Predictions of a model fitted to DFT.

## amorphous Ge0.4Si0.38Se0.17Sn0.05
ML-r2SCAN with HSE06's shift results
remark: a learned potential made the glass; this method failed a lab check
predicted Tauc gap: 0.74 eV

## amorphous tantalum silicon zinc oxynitride (Ta0.47Si0.34Zn0.19O1.838N0.138)
ML-r2SCAN with HSE06's shift results
remark: a learned potential made the glass; this method failed a lab check
predicted Tauc gap: 4.50 eV

## amorphous As0.34Te0.28Se0.26Si0.12
ML-r2SCAN with HSE06's shift results
remark: a learned potential made the glass; this method failed a lab check
predicted Tauc gap: 1.13 eV

## amorphous Hf0.74Al0.19Y0.07Ox
ML-r2SCAN with HSE06's shift results
remark: a learned potential made the glass; this method failed a lab check
predicted Tauc gap: 5.57 eV

## amorphous Al44Zr31Hf25 oxide
ML-r2SCAN with HSE06's shift results
remark: a learned potential made the glass; this method failed a lab check
predicted Tauc gap: 5.43 eV

## amorphous silicon magnesium oxynitride (Si0.81Mg0.19O0.589N0.814)
ML-r2SCAN with HSE06's shift results
remark: a learned potential made the glass; this method failed a lab check
predicted Tauc gap: 5.02 eV

## amorphous Zn0.71In0.11Ge0.1As0.08
ML-r2SCAN with HSE06's shift results
remark: a learned potential made the glass; this method failed a lab check
predicted Tauc gap: 1.32 eV

## amorphous Te0.48Se0.44As0.08
ML-r2SCAN with HSE06's shift results
remark: a learned potential made the glass; this method failed a lab check
predicted Tauc gap: 0.75 eV